{"formula": "ScWN", "sg": "P4/nmm", "xc": "ML-rev-vdW-DF2", "predicted band gap [eV]": 0.0}
{"formula": "tetragonal Sr2SiTe3As2Se4", "sg": "P4/nmm, tetragonal", "xc": "ML-r2SCAN meta-GGA", "predicted band gap [eV]": 0.0}
{"formula": "O17H11BrPt2", "sg": "Cc", "xc": "ML-r²SCAN+rVV10", "predicted band gap [eV]": 2.0}
{"formula": "rhombohedral ZrSbS4", "sg": "R-3m, rhombohedral", "xc": "ML-r²SCAN+rVV10", "predicted band gap [eV]": 0.0}